Properties predicted by machine learning for known or invented materials (not simulated directly):

* K3Sc2(BO3)3 [R-3c]: ML-r2SCAN shifted to the HSE06 gap onset of direct absorption at 1 per μm 6.3 eV
* SrAs2S4 [Cc, monoclinic]: ML-r2SCAN+rVV10 shifted to the HSE06 gap onset of direct absorption at 1 per μm 2.7 eV
* Li3Sc(AsO4)2 [P-3m1]: ML-r2SCAN shifted to the HSE06 gap onset of direct absorption at 1 per μm 6.3 eV
* Ag4GaSbP2O8 [R-3, rhombohedral]: ML-r2SCAN shifted to the HSE06 gap onset of direct absorption at 1 per μm 2.8 eV
* Mg30SbScO32 [P4/mmm, tetragonal]: ML-r2SCAN+U shifted to the HSE06 gap onset of direct absorption at 1 per μm 3.1 eV
* TlLiFrBr3 [P2_1/m, monoclinic]: ML-r2SCAN+rVV10 shifted to the HSE06 gap onset of direct absorption at 1 per μm 4.5 eV
* gallium selenate [R-3, rhombohedral]: ML-r2SCAN+U shifted to the HSE06 gap onset of direct absorption at 1 per μm 5.5 eV
* Na5AuPoO2 [P4/mmm]: ML-r2SCAN+rVV10 shifted to the HSE06 gap onset of direct absorption at 1 per μm 2.9 eV
* MgCa2P2 [Cmc2_1, orthorhombic]: ML-r2SCAN+rVV10 shifted to the HSE06 gap onset of direct absorption at 1 per μm 2.5 eV
* Si2SeS3 [Pm, monoclinic]: ML-r2SCAN+rVV10 shifted to the HSE06 gap onset of direct absorption at 1 per μm 4.0 eV
* MgGaCoW3O13 [C2/c]: ML-r2SCAN+U shifted to the HSE06 gap onset of direct absorption at 1 per μm 3.9 eV
* CuH29C26N4Cl4O3 [P-1, triclinic]: ML-r2SCAN+rVV10 shifted to the HSE06 gap onset of direct absorption at 1 per μm 4.0 eV
* CuYP2O8 [P2_1/m, monoclinic]: ML-r2SCAN shifted to the HSE06 gap onset of direct absorption at 1 per μm 1.9 eV
* Sc3AlSe6 [Cmc21]: ML-r2SCAN shifted to the HSE06 gap onset of direct absorption at 1 per μm 2.4 eV
* PbS2O5 [P2_1/c, monoclinic]: ML-r2SCAN shifted to the HSE06 gap onset of direct absorption at 1 per μm 5.1 eV
* PtCs3Cl6 [C2/m, monoclinic]: ML-r2SCAN+rVV10 shifted to the HSE06 gap onset of direct absorption at 1 per μm 2.1 eV
* rubidium gadolinium bis(molybdate) [P2_1/c, monoclinic]: ML-r2SCAN shifted to the HSE06 gap+SOC onset of direct absorption at 1 per μm 4.9 eV
* Al2Ca2S5 [P-3m1, trigonal]: ML-r2SCAN+rVV10 shifted to the HSE06 gap onset of direct absorption at 1 per μm 3.5 eV
* AcBa2KF8 [I-4m2, tetragonal]: ML-r2SCAN shifted to the HSE06 gap+SOC onset of direct absorption at 1 per μm 8.6 eV
* strontium cyanate [R-3c, rhombohedral]: ML-r2SCAN shifted to the HSE06 gap onset of direct absorption at 1 per μm 6.0 eV
* PtCs2Cl2F4 [C2/m, monoclinic]: ML-r2SCAN+rVV10 shifted to the HSE06 gap onset of direct absorption at 1 per μm 4.5 eV
* Lu2In4O9 [C2]: ML-r2SCAN shifted to the HSE06 gap onset of direct absorption at 1 per μm 3.5 eV
* Cs2SeCl4 [I4/mmm, tetragonal]: ML-r2SCAN+rVV10 shifted to the HSE06 gap onset of direct absorption at 1 per μm 4.2 eV
* Al2MgTeSe3 [P1, triclinic]: ML-r2SCAN+rVV10 shifted to the HSE06 gap onset of direct absorption at 1 per μm 3.5 eV